Machine-learned estimates follow: all values approximate what the named method would give, and none is a calculation or measurement. Some random noise has been added.

With estimated HSE06, the pair stabilization energy (energy saved by combining two neutral defects into a neutral complex) for the Co_Zn substitutional defect directly beside F occupying one O site in ZnO is 1.10 eV.
Density functional theory with estimated HSE06 puts the binding energy (neutral pair relative to its separate neutral parts, positive if bound) for the Bi-on-Y substitution directly beside a single Ta interstitial in Y2O3 at 2.5 eV.
Evaluating the binding energy (cost of moving the two defects far apart, all species neutral) for a complex of the Li interstitial and Te at a site normally held by S at nearest-neighbour separation in ZnS with estimated HSE06 gives 0.1 eV.
The binding energy (cost of moving the two defects far apart, all species neutral) that estimated HSE06 assigns to Na on the Ga sublattice in the first coordination shell of interstitial Cu in zinc-blende GaSb is about 1.4 eV.
Here the binding energy (energy released when two neutral defects form a neutral pair) for GaP (F-43m) with Mo occupying one Ga site sitting right next to the H interstitial is given by estimated HSE06 as about 1.3 eV.
The complex binding energy (sum of the two neutral formation energies minus that of the neutral pair) for an extra O atom between lattice sites in the first coordination shell of a single Si atom replacing Zr in HfZrO4, according to estimated HSE06, is about 0.40 eV.
Turning to substitutional Re adjacent to Na occupying one C site in diamond, the estimated HSE06 defect binding energy (pair and separate parts all uncharged, positive means bound) amounts to 3.99 eV.
For As substituting for Se with one O atom adsorbed on the sheet as its nearest neighbour in monolayer MoSe2, estimated HSE06 gives the complex binding energy (sum of the two neutral formation energies minus that of the neutral pair) as about 1.6 eV.
For reference, the estimated HSE06 binding energy (cost of moving the two defects far apart, all species neutral) for the first-neighbour pair formed by the Be_Al substitutional defect and Bi at a site normally held by La in rhombohedral LaAlO3 is 4.1 eV.
The predicted neutral-pair binding energy for the Zr interstitial adjacent to Ag substituting for Hf in HfO2 (Pca21), using estimated HSE06, is 9.1 eV.
Estimated neutral complex binding energy for the H_Se substitutional defect paired with an empty Se lattice site at nearest-neighbour distance in bulk 2H-WSe2 (estimated HSE06): 0.25 eV.
With estimated HSE06, the neutral complex binding energy for wurtzite ZnO containing the Nb_i defect and C occupying one Zn site as nearest neighbours is about 4.03 eV.
System: a complex of a single Al adatom and the C adatom at nearest-neighbour separation in monolayer WSe2; functional: estimated HSE06; binding energy (energy released when two neutral defects form a neutral pair): 3.6 eV.
For Sc at an interstitial site immediately neighbouring one Sb atom in place of a host O atom in rutile SnO2, estimated HSE06 gives the binding energy (separated minus paired, all defects neutral) as about -0.2 eV.
For a pair of adjacent defects in CeO2 comprising Ti at a site normally held by Ce and the Y-on-Ce substitution (remark: all defects neutral), the pair binding energy at the estimated HSE06 level of theory is 0.6 eV.
Method: estimated HSE06; property: binding energy (neutral pair relative to its separate neutral parts, positive if bound); structure: the Sb-on-O substitution paired with H on the O sublattice at nearest-neighbour distance in Sc2O3 (Ia-3); value: 1.0 eV.
The table lists the estimated HSE06 complex binding energy (sum of the two neutral formation energies minus that of the neutral pair) for Br on the O sublattice directly beside one P atom in place of a host Sn atom in rutile SnO2 as 1.46 eV.
